Rough figures, taken from calculations and perturbed at random.

In this work, the E_seg relative to the bulk for S for Si in the film (site 8, with 5 Ti and 3 Si as neighbours) at a contact of amorphous Ti0.50Si0.50 on Si, wide sample 9 at the approximate HSE06+SOC level is -2.39 eV.
Applied to the boron impurity occupying silicon site 1 in plane 3, surrounded by 4 Si, at an amorphous Ti0.50Si0.50 contact on silicon (sample 21), approximate r2SCAN (Ansatz, unrelaxed) gives the E_seg relative to the bulk as -0.60 eV.
For the arsenic impurity occupying silicon site 1 in plane 3, surrounded by 4 Si, at an amorphous Ti0.33Si0.67 contact on silicon (sample 2), we find the approximate HSE06+SOC E_seg relative to the bulk to be -0.60 eV.
For reference, the approximate HSE06 (VASP, unrelaxed) E_seg relative to the bulk for substitutional Ga on Si site 1 (2 Ge and 2 Si neighbours) in plane 3 of the a-Ti0.50(Si,Ge)0.50/Si0.5Ge0.5 contact (wide sample 1) is -0.30 eV.
Checked the approximate r2SCAN (VASP, unrelaxed, k points: 2, spin orbit: False) E_seg relative to the bulk for the tin impurity occupying silicon site 1 in plane 4, surrounded by 4 Si, at an amorphous Mo0.33Si0.67 contact on silicon (sample 2) and got 0.07 eV.
For Se substituting for Si in the film (site 2, 5 Ti and 2 Si neighbors) of the amorphous Ti0.50Si0.50/Si contact (wide sample 4), the approximate HSE06+SOC E_seg relative to the bulk is -1.71 eV.
Using approximate HSE06+SOC, we find that the E_seg relative to the bulk for Sb for Si in plane 2 (site 2, with 1 Ti and 4 Si as neighbours) at a contact of amorphous Ti0.50Si0.50 on Si, sample 7 is about -1.04 eV.
The approximate HSE06+SOC result for the E_seg relative to the bulk of P for Si in plane 5 (site 1, with 4 Si as neighbours) at a contact of amorphous Ti0.33Si0.67 on Si, sample 1 is about -0.6 eV.
The entry for the arsenic impurity occupying germanium site 2 in plane 2, surrounded by 4 Ge, at an amorphous Ti0.50Ge0.50 contact on germanium (sample 1) records the approximate r2SCAN (VASP, relaxed) E_seg relative to the bulk as about -0.35 eV.
Next is S substituting for Si in the film (site 15, 6 Ti and 2 Si neighbors) of the amorphous Ti0.50Si0.50/Si contact (wide sample 8), where approximate r2SCAN (VASP, relaxed, force limit: 0.01) puts the E_seg relative to the bulk at about -1.83 eV.
